Output of a DFT surrogate for materials that may not exist (not first-principles results):

Calculations on AuIr$_{4}$Sc$_{5}$ (P2/m, monoclinic) with ML-r²SCAN yield a reflectivity at 550 nm of 51.8 %. With ML-r2SCAN+rVV10, we obtain for SnTi$_{4}$Sb (I4mm, tetragonal) a reflectivity at 550 nm of 46.9 %.